Surrogate-model predictions

At the surrogate HSE06 level, the O_Si-Zr_Si complex in α-quartz SiO2 (remark: shallow levels aren't counted) shows a location of ε(+1/0) above the valence band edge of 1.95 eV.
According to ML-HSE06, the nearest-neighbour configuration of the Be-on-Ga substitution and one K atom in an interstitial position in zinc-blende GaSb has a pair binding energy for a Fermi level at the valence band's top of 0.27 eV.
According to estimated HSE06, Y occupying one Hf site next to Br on the O sublattice in ferroelectric orthorhombic HfO2 has a binding energy evaluated at the host's own trapped hole's level of 0.38 eV.
According to surrogate HSE06, Mg on C's site next to interstitial Ni in diamond (C) (remark: shallow levels aren't counted) has a E(0/-1) − E_VBM of 2.91 eV.
At the ML-estimated HSE06 level, P on Si's site next to interstitial vanadium (V, which isn't a vacancy) in 4H-SiC [P63mc] shows a pairing energy for P_Si⁺¹ + vanadiumᵢ⁻¹ → (P_Si-vanadiumᵢ)⁰ (energy cost of separating the pair) of 1.03 eV.
According to ML-predicted HSE06, a nearest-neighbor pair of Re on the Al site and a N_O substitution in alpha-Al2O3 [R-3c] has a complex binding energy with E_F at the conduction band's bottom of -0.69 eV.
According to ML-DFT-r2SCAN, interstitial vanadium diffusion in bixbyite scandium oxide [Ia-3] (3+ charge state) has a migration barrier of 1.87 eV.
According to surrogate HSE06, one I atom in place of a host O atom adjacent to the W_In substitutional defect in bixbyite In2O3 [Ia-3] (remark: shallow levels aren't counted) has a ε(+6/+4) referenced to the valence band edge of 0.05 eV.
According to ML-estimated HSE06, titanium in place of one zinc atom paired with a hydrogen interstitial in wurtzite ZnO [P63mc] has an energy gain upon Ti_Zn(+1) + H_i(+1) → Ti_Zn–H_i(+2) of -0.58 eV.
According to ML-predicted HSE06, Co on interstitial sites in charge state 0 in Ga2O3 (β-phase) has a migration energy of 0.06 eV.
According to ML-predicted HSE06, Ta interstitial [+1] in MoS2 (bulk 2H) has a migration enthalpy of 1.41 eV.
According to surrogate HSE06, a molybdenum atom occupying a zinc site paired with antimony in place of one zinc atom in zinc-blende ZnSe [F-43m] (remark: shallow levels aren't counted) has a position of the +3/+2 level above the VBM of 0.27 eV.